Machine-learning estimates, not calculations

crystal & symmetry & system & theory & remark & result \\
\hline
monoclinic ZrO2 & P21/c & Nb_Zr-Sn_Zr complex & ML-estimated HSE06 & - & binding energy of the -1 complex 0.3 eV \\
In2O3 & Ia-3 & hydrogen migration by the interstitial mechanism, bixbyite, charge +1 & surrogate r2SCAN & - & activation energy for migration 0.98 eV \\
rutile SnO2 & - & N on O's site next to interstitial Co & ML-estimated HSE06 & shallow levels aren't counted & +1/0 level, VBM-referenced 2.62 eV \\
ZnS & F-43m & +1 state of Ga(i), zinc-blende & ML-r2SCAN & - & migration barrier 1.01 eV \\
HfO2 & P21/c & migration of interstitial Fe, monoclinic, charge +3 & ML-predicted r2SCAN & - & long-range migration barrier 3.05 eV \\
CdTe & F-43m & Ca migration by the interstitial mechanism, zinc-blende, charge +2 & estimated HSE06 & - & migration barrier 0.98 eV \\
4H-SiC & - & Si on C's site next to a vacancy of Si & surrogate HSE06 & shallow levels aren't counted & energy of the +1/0 transition above the valence band top 0.86 eV \\
wurtzite GaN & - & complex of molybdenum replacing a gallium atom and oxygen in place of one nitrogen atom & surrogate HSE06 & - & equilibrium binding energy at mid-gap -0.46 eV \\
bulk 2H-MoS2 & - & N_S-Te_S pair & ML-HSE06 & - & binding energy for N_S(-1) + Te_S(0) → N_S–Te_S(-1) 0.21 eV \\
wurtzite AlN & P63mc & Y at an Al site beside As at a N site & surrogate HSE06 & - & binding energy (positive if they attract) (between neutral defects) -0.19 eV \\
Ga2O3 & C2/m & Ta_Ga–V_Ga complex in the -1 charge state, β-phase & ML-estimated HSE06 & - & migration enthalpy 2.82 eV \\
low quartz (SiO2) & - & extra, interstitial Cu atom beside P replacing an O atom & ML-estimated HSE06 & - & binding energy (attraction positive) for P_O(+2) + Cu_i(+2) → P_O–Cu_i(+4) -1.53 eV \\